Approximate values from a learned model for known or invented materials (not calculations).

compound  symmetry  method  result
intermetallic Mg$_{2}$Co$_{3}$Au$_{3}$  Pmmm  ML-r²SCAN  interband imaginary permittivity ε″ at 2 eV 20.4
lutetium tungsten oxide Lu$_{2}$WO$_{6}$  P312  ML-r2SCAN+U  net spin moment 0.000 μ_B/atom
MgFeRh2  P4/mmm  ML-r²SCAN  unscreened Drude plasma energy 4.87 eV
Ca$_{3}$F$_{2}$Ge$_{4}$  C2/m  ML-r²SCAN  energy of the lowest plasmon mode 12.4 eV